Learned estimates of DFT results for possibly hypothetical materials.

Calculations on Sb migration by the interstitial mechanism in SrSbO2Br [Cmcm] (charge: 4, path: the easiest) with ML-r²SCAN on a learned potential's paths yield a diffusion barrier of 0.50 eV.
Calculations on O migration by the vacancy mechanism in Rb4TlY3O8 [Pn-3m] (charge: -2, path: the easiest) with ML-HSE06 on a learned potential's paths yield a diffusion barrier of 0.90 eV.
With ML-r²SCAN on a learned potential's paths, we obtain for Si migration by the vacancy mechanism in LaGaSiIr [Imma] (path: the easiest) a diffusion barrier of 1.87 eV.
With ML-HSE06 on a learned potential's paths, we obtain for Ga diffusion via vacancies in monoclinic GaB₁₅As₈P₈ [C2] (ion charge: 3, path: the easiest) a diffusion barrier of 3.06 eV.
With ML-HSE06 on a learned potential's paths, we obtain for Mg migration by the vacancy mechanism in MgSb2 [P43212] (charge: 2, path: the easiest) a diffusion barrier of 0.67 eV.
With ML-HSE06 on a learned potential's paths, we obtain for S diffusion via vacancies in triclinic zinc cadmium gallium sulfide (ZnCd₃Ga₈S₁₆) [P-1] (ion charge: -2, path: the easiest) a diffusion barrier of 1.31 eV.
With ML-HSE06 on a learned potential's paths, we obtain for migration of the Ca interstitial in tetragonal CaGeP₂ [I-42d] (ion charge: 2, path: the easiest) a diffusion barrier of 0.31 eV.
Calculations on Zn diffusion via vacancies in double perovskite Ca₂ZnWO₆ (ion charge: 2, path: the easiest) with ML-r²SCAN on a learned potential's paths yield a diffusion barrier of 2.35 eV.
With ML-r²SCAN+rVV10 on a learned potential's paths, we obtain for In diffusion via vacancies in rhombohedral indium telluride (In₂Te₃) [R-3m] (ion charge: 3, path: the easiest) a diffusion barrier of 0.82 eV.
Calculations on migration of the S interstitial in cubic Zn₄Te₃S [P-43m] (path: the easiest) with ML-r²SCAN on a learned potential's paths yield a diffusion barrier of 0.68 eV.
Calculations on Ga migration by the interstitial mechanism in NbNiGa [P-62m] (path: the easiest) with ML-r²SCAN on a learned potential's paths yield a diffusion barrier of 0.50 eV.
Calculations on migration of the Ga interstitial in trigonal Fe-Ru-Ga compound FeRu₂Ga₄ [P-3] (path: the easiest) with ML-r²SCAN on a learned potential's paths yield a diffusion barrier of 0.56 eV.
Calculations on Cr migration by the interstitial mechanism in Cr3Ga2 [P4132] (path: the easiest) with ML-r²SCAN on a learned potential's paths yield a diffusion barrier of 0.63 eV.
Calculations on Si diffusion via vacancies in orthorhombic InSiP₃ [Pnma] (ion charge: 3, path: the easiest) with ML-r²SCAN+rVV10 on a learned potential's paths yield a diffusion barrier of 1.34 eV.
Calculations on Al diffusion via vacancies in cubic Sr-Mg-Al compound Sr₂MgAl [Fm-3m] (path: the easiest) with ML-r²SCAN on a learned potential's paths yield a diffusion barrier of 1.22 eV.
With ML-r²SCAN on a learned potential's paths, we obtain for migration of the N interstitial in monoclinic strontium magnesium aluminum nitride (Sr₂MgAlN₃) [Cm] (path: the easiest) a diffusion barrier of 1.20 eV.